## LaMg4Ti2N4F7 (space group P-1), (110) slab, from the bulk band edges
ML-r2SCAN meta-GGA results
ionization potential: 4.74 eV

## Pd3Ag4 (space group R-3m)
ML-r2SCAN meta-GGA results
plasma frequency: 6.34 eV

## amorphous Ge25Si21As8Se46
ML-r2SCAN meta-GGA results
remark: a learned potential made the glass
static dielectric constant: 12.0

## Ra3ZnIrO6 (space group C2/c), at 300 K
ML-r2SCAN meta-GGA results
isotopically pure lattice thermal conductivity: 1.77 W/(m K)

## Zr3Mo2Ge3 (space group P63/mcm)
ML-r2SCAN meta-GGA results
shear modulus: 80 GPa

## ScHfCr4 (space group F222)
ML-r2SCAN meta-GGA results
energy of formation: 0.13 eV per atom

## Sb(0001)/1L MoSSe (Se side down) junction
ML-r2SCAN+rVV10 with HSE06 band edges results
remark: this method failed a lab check
electron barrier: 0.51 eV

## VCoAgZn (space group F-43m)
ML-r2SCAN meta-GGA results
plasma frequency: 2.84 eV